Predictions of a model fitted to DFT for possibly hypothetical materials.

| Compound | Space group | Method | Elastic constant C33 [GPa] |
|---|---|---|---|
| Mo3Bi3Sm2O17 | P-1 | ML-r2SCAN | 107 |
| BaSr3Al6Ag4Ge4 | C2 | ML-r2SCAN | 107 |
| MoBiNi4ScO12 | C2 | ML-r²SCAN+U | 219 |
| Al2FeLa | Cmcm | ML-r2SCAN | 109 |